* RbPuSe₄ (P4/nbm): ML-r²SCAN+rVV10 m_h* 3.7 m₀
* Ta₅Si₃Ge₂Os₁₀(100) slab (Fm-3m): ML-r²SCAN surface energy per unit area 2.40 J/m^2
* VO (P-62m): ML-r²SCAN, quasi-harmonic to first order r2SCAN-calculated average linear thermal expansivity at T = 300 K 7.5 ppm/K
* amorphous Al48Zn43Ni9 oxynitride with 22% N: ML-r²SCAN+rVV10 (remark: a learned potential made the glass) formation energy per atom (E_form) -2.08 eV atom⁻¹
* Fm-3m Na2Se(110) on F-43m CdSe(110), fit 2: ML-r²SCAN+rVV10 with HSE06 band edges valence-band edge of Na₂Se above that of CdSe -0.54 eV
* Ba₄Sb₆O₁₉ (I23), W(Sb): ML-DD-RSH-CAM (remark: further charges may be stable) charge-state transition level (0/+1) referenced to the VBM 2.88 eV
* a-In₂₁Te₆₆S₁₃: ML-r²SCAN with HSE06's shift (remark: a learned potential made the glass; this method failed a lab check) predicted optical band gap (Tauc) 0.72 eV
* SrGa₇FeIr₅ (Cmcm): ML-r²SCAN predicted E_gap 0.00 eV